Predictions of a model fitted to DFT for real and hypothetical materials.

| compound | method | remark | formation energy per atom (E_form) [eV atom⁻¹] |
|---|---|---|---|
| a-Si₀.₇Al₀.₂₂Zr₀.₀₈OxNy (N/(N+O) = 0.12) | ML-r2SCAN+rVV10 | a learned potential made the glass | -2.78 |
| amorphous Al75Hf13Cu12 oxide | ML-r2SCAN+rVV10 | a learned potential made the glass | -3.14 |
| a-La₇₆N₂₄ (2.510 g/cm3) | ML-r2SCAN+rVV10 | a learned potential made the glass | -0.51 |
| a-B₆₁Zr₃₉ | ML-r2SCAN | a learned potential made the glass | -0.56 |
| amorphous Fe57Ta16Ni21W6 | ML-r2SCAN | a learned potential made the glass | 0.12 |
| a-As₈Se₃₉Te₅₃ | ML-r2SCAN+rVV10 | a learned potential made the glass | 0.10 |
| amorphous Ge12Sb5Se83 | ML-r2SCAN+rVV10 | a learned potential made the glass | -0.04 |
| a-Ge₂₆Se₃₉Te₃₅ | ML-r2SCAN+rVV10 | a learned potential made the glass | -0.07 |
| melt-quenched amorphous (TiO2)0.648(ZnO)0.253(Ta2O5)0.099 | ML-r2SCAN+rVV10 | a learned potential made the glass | -2.96 |
| amorphous Sr64Si31Fe5 oxide | ML-r2SCAN+rVV10 | a learned potential made the glass | -3.19 |
| a-Ag₁₄Fe₂₀Sb₃₂Te₃₄ | ML-r2SCAN+rVV10 | a learned potential made the glass | 0.07 |
| a-Ge₀.₈₄Sn₀.₁₆O₂ | ML-r2SCAN+rVV10 | a learned potential made the glass | -1.68 |
| a-Al₀.₈Ba₀.₁Sr₀.₁OxNy (N/(N+O) = 0.38) | ML-r2SCAN+rVV10 | a learned potential made the glass | -2.47 |
| amorphous Zn52Ga24Sn24 oxide | ML-r2SCAN+rVV10 | a learned potential made the glass | -1.73 |
| amorphous Si60N40 oxide | ML-r2SCAN+rVV10 | a learned potential made the glass | -2.33 |
| a-C₀.₄₃H₀.₃₈Si₀.₁₉ (1.958 g/cm3) | ML-r2SCAN+rVV10 | a learned potential made the glass | 0.09 |
| amorphous Sn40Si31Se18S11 | ML-r2SCAN+rVV10 | a learned potential made the glass | -0.06 |
| a-Si₀.₆₇B₀.₂₃Zn₀.₀₅Hf₀.₀₅O₁.₈₃₅ | ML-r2SCAN+rVV10 | a learned potential made the glass | -2.86 |
| a-B₄₂Ni₅₈ | ML-r2SCAN | a learned potential made the glass | -0.16 |
| a-Al₀.₃₄Sn₀.₃₄Zn₀.₂₆Ga₀.₀₆O₁.₅₄ | ML-r2SCAN+rVV10 | a learned potential made the glass | -2.21 |
| a-In₀.₅₂Si₀.₂₅Sn₀.₂₃O₁.₇₄ | ML-r2SCAN+rVV10 | a learned potential made the glass | -2.08 |
| a-Si₀.₄₄Mg₀.₂₈Hf₀.₁₉Ta₀.₀₉O₁.₇₆₅ | ML-r2SCAN+rVV10 | a learned potential made the glass | -3.13 |
| a-Ti₀.₃₉Al₀.₃₆Ba₀.₂₅O₁.₅₇ | ML-r2SCAN+rVV10 | a learned potential made the glass | -3.31 |
| Ta₀.₆Sn₀.₂Hf₀.₂ amorphous alloy | ML-r2SCAN+rVV10 | a learned potential made the glass | 0.07 |